Surrogate-model predictions

At the estimated r2SCAN level, the Re_Al-V_Al pair, q = -3 in Al2O3 (θ-phase) shows a long-range migration barrier of 2.86 eV.
According to ML-estimated HSE06, an extra Be atom between lattice sites next to a vacancy on the Ga sublattice in beta-Ga2O3 [C2/m] has an association energy for v_Ga(-1) + Be_i(+2) → v_Ga–Be_i(+1) of 2.66 eV.
At the ML-predicted HSE06 level, C at a site normally held by La with Cd at a site normally held by La as its nearest neighbour in hexagonal La2O3 [P-3m1] (remark: shallow levels aren't counted) shows an energy of the -4/-5 transition above the valence band top of 4.5 eV.
According to ML-HSE06, La on Al's site next to Ni on Al's site in zinc-blende AlAs [F-43m] has a binding energy (positive if they attract) (between neutral defects) of 0.15 eV.
According to ML-HSE06, the N_i-Na_i pair in 4H-SiC [P63mc] has a binding energy of the +1 complex of 0.59 eV.
At the estimated r2SCAN level, Zr_Si–V_Si pair in the +2 charge state in Si [Fd-3m] (diamond-cubic) shows an energy barrier for diffusion (excluding formation) of 2.24 eV.
At the estimated HSE06 level, a Zr_Ga substitution beside an As_N substitution in wurtzite GaN shows a binding energy associated with As_N(0) + Zr_Ga(+1) → As_N–Zr_Ga(+1) of -0.14 eV.
According to ML-estimated HSE06, the C_Ga-V_P complex in zinc-blende GaP (remark: shallow levels aren't counted) has a transition level above valence band (+1/0) of 0.94 eV.
At the ML-estimated HSE06 level, the Ge_Mo-Mn_i complex in bulk 2H-MoS2 shows an energy lowering upon pairing, Ge_Mo(-2) + Mn_i(+2) → Ge_Mo–Mn_i(0) of 2.18 eV.
At the ML-HSE06 level, As on Al's site next to interstitial Mn in wurtzite AlN shows a complex binding energy for total charge +1 of 1.27 eV.
At the ML-HSE06 level, scandium substituting for silicon beside germanium replacing a silicon atom in low quartz (SiO2) shows a complex binding energy, Ge_Si(0) + Sc_Si(0) → Ge_Si–Sc_Si(0) of 0.11 eV.
According to ML-predicted HSE06, a complex of sodium in place of one hafnium atom and yttrium substituting for hafnium in HfO2 [Pca21] has a binding energy of the neutral pair of 0.77 eV.
According to ML-predicted HSE06, the nearest-neighbour pair of a single Sc atom replacing Ti and a single N interstitial in anatase (TiO2) has a binding energy evaluated at the host's own trapped hole's level of 0.22 eV.
At the estimated HSE06 level, one N atom in place of a host O atom in the first coordination shell of K substituting for Zr in monoclinic ZrO2 shows a binding energy (attraction positive) for K_Zr(-3) + N_O(+2) → K_Zr–N_O(-1) of 2.26 eV.
According to ML-predicted r2SCAN, Pt migration by the interstitial mechanism in LiTaO3 [R3c] (rhombohedral, charge +2) has a migration energy of 2.22 eV.
At the ML-estimated r2SCAN level, migration of interstitial Ta in ZnSe [F-43m] (zinc-blende, charge +1) shows a migration barrier of 1.15 eV.
According to ML-HSE06, a complex of Sc replacing a Mg atom and Sn replacing a Mg atom in B1 MgO has an association energy for Sc_Mg(0) + Sn_Mg(-1) + e⁻ → Sc_Mg–Sn_Mg(-2) of 0.84 eV.
According to ML-estimated HSE06, Hf on O's site next to Y on Hf's site in HfZrO4 [Pc] (an ordered alloy) (remark: shallow levels aren't counted) has a thermodynamic -1/-2 level above the valence band of 4.91 eV.
At the estimated HSE06 level, a complex of a single Te vacancy and the C_Cd substitutional defect at nearest-neighbour separation in zinc-blende CdTe shows a binding energy associated with C_Cd(0) + v_Te(0) → C_Cd–v_Te(0) of 0.86 eV.
At the ML-estimated HSE level, S on O's site next to interstitial vanadium (V, which isn't a vacancy) in wurtzite BeO [P63mc] shows a binding energy E_b ((S_O-vanadium_i)^+ formed from S_O^0 + vanadium_i^+, energy cost of separating the pair) of 0.75 eV.
At the ML-predicted HSE06 level, a nearest-neighbor pair of Sn in place of one Sc atom and Ga at a Sc site in C-type Sc2O3 shows a binding energy (positive if they attract) (between neutral defects) of 0.11 eV.
According to estimated HSE06, Cl_i [+1] in WS2 [P63/mmc] (bulk 2H) has a rate-limiting migration barrier of 1.29 eV.
At the surrogate HSE06 level, a complex of selenium substituting for tungsten and tantalum in place of one tungsten atom in 2H-WSe2 (remark: shallow levels aren't counted) shows a 0/-1 ionization level above the VBM of 0.12 eV.
According to ML-r2SCAN, Sn(Ga) diffusing via V(Ga) carrying total charge +2 in GaSb (zinc-blende) has a diffusion barrier of 1.92 eV.
At the ML-estimated HSE06 level, one Sb atom in place of a host Sn atom and one N atom in an interstitial position on neighbouring sites in rutile SnO2 (remark: shallow levels aren't counted) shows a transition level above valence band (+4/+3) of 0.27 eV.
According to ML-estimated HSE06, substitutional phosphorus on the carbon sublattice paired with interstitial nitrogen in diamond (C) has a binding energy (positive if they attract) (P_C(+1) + N_i(+1) → P_C–N_i(+2)) of -0.98 eV.
At the ML-r2SCAN level, Ge in interstitial configuration carrying total charge +4 in zinc-blende GaAs shows a migration energy of 1.68 eV.
According to ML-estimated r2SCAN, vacancy-mediated B diffusion in TiN [Fm-3m] (rock-salt, on N's site, paired with a vacancy of N) has a long-range migration barrier of 4.06 eV.
At the ML-HSE06 level, substitutional C on the N site paired with Re substituting for B at nearest-neighbour distance in cubic BN shows a binding energy of the complex formed via C_N(-1) + Re_B(+1) → C_N–Re_B(0) of 1.37 eV.
At the surrogate HSE06 level, the first-neighbour pair formed by the Y-on-In substitution and O at an interstitial site in c-In2O3 shows a E_B (neutral) of 0.48 eV.
At the estimated HSE06 level, the first-neighbour pair formed by substitutional Mo on the Cu site and S at a site normally held by O in Cu2O [Pn-3m] shows a binding energy when E_F lies at the valence band's top of -0.03 eV.
At the estimated HSE06 level, a complex of a vanadium interstitial defect and aluminum substituting for silicon in hafnon (HfSiO4) shows a binding energy (positive if they attract) (Al_Si(-1) + vanadium_i(-1) → Al_Si–vanadium_i(-2)) of -0.2 eV.